Properties predicted by machine learning for real and hypothetical materials.

crystal, space group, functional, result
BaCaNiTeO6, P-1, ML-r2SCAN+U, hole mass 2.83 m₀
Na2Ag2CdCl6, I4mm, ML-r2SCAN+rVV10, hole mass 1.32 m₀
thallium sodium barium bromide (TlNaBaBr6), P312, ML-r2SCAN+rVV10, hole mass 4.8 m₀
MnCaLa2Sr2O8, Pmm2, ML-r2SCAN+U, hole mass 3.14 m₀
cesium titanium fluoride (CsTiF3), C2/c, ML-r2SCAN+U+rVV10, hole mass 20.8 m₀
barium calcium oxide (Ba3CaO4), Amm2, ML-DFT-r2SCAN, hole mass 1.24 m₀
CoInDyK6As2, Cc, "ML-r2SCAN+rVV10, without spin-orbit coupling, averaged at 300 K, over all directions", avg. m_h* 6.2 m₀
calcium cadmium lead iodide (Ca7CdPb4I24), R-3m, ML-r2SCAN+rVV10, hole mass 2.00 m₀